1. MnFe3 (P63/mmc): ML-DFT-r2SCAN product of resistivity and electron mean free path along the most favourable axis 10.8 ×10⁻¹⁶ Ω m²
2. CoSn3Ge8S12 (P1): ML-r2SCAN+rVV10 largest local moment 2.16 μB